Estimates for ideal, clean interfaces

rhombohedral CuGaO₂(011̄2)/orthorhombic Li₂PdO₂(001) / ML-r2SCAN+rVV10 / interface separation energy: 1.1 J/m^2